BiInTi3 in P4/nmm, No. 129 | ML-r2SCAN+rVV10 | predicted bandgap 0.00 eV
amorphous In72Sn15W13 oxide | ML-r2SCAN+rVV10 (remark: a learned potential made the glass) | elastic modulus (E) 101 GPa
strontium stannate/BaZrxTi1−xO3 (x = 0.5) interface, pseudomorphic on La0.5Bi0.5InO3(001) | an ML model of a dielectric-dependent hybrid + SOC (remark: this method failed a lab check) | band offset CBM(BaZr0.5Ti0.5O3) − CBM(SrSnO3) 0.52 eV
AuRb3Sn4(001) slab in Pmmn, No. 59, from the bulk band edges | ML-r²SCAN | IP 2.48 eV
CaMnO13Sr3V3 in P21, No. 4 | ML-r2SCAN+U | electron effective mass m* 4.7 m_e
AsRhSe3 in P21/c, No. 14 | ML-r2SCAN+rVV10 | shear modulus μ 25.0 GPa
Ba3CuSi7Ag21 in P21212, (001) surface | ML-BEEF-vdW, on RPBE's structures | adsorption energy ΔE_S calculated with the BEEF-vdW functional -1.50 eV
Bi3O6Sm in R3, No. 146 | ML-r²SCAN | optical permittivity ε_opt 5.56
P8Pt3SnTe4 in R-3m, No. 166 | ML-r2SCAN+rVV10 | predicted bandgap 0.00 eV
Cu18Pt3Au12O43 in Pnc2, (010) surface | ML-r2SCAN+U+rVV10 | IP 6.33 eV
Zr3TiNb3N8 in R-3m | ML-HSE | predicted bandgap 0.00 eV
non-crystalline 41.5La2O3–46.2SiO2–12.3Al2O3 (mol%) | ML-r²SCAN (remark: a learned potential made the glass) | predicted band gap including tail states 4.39 eV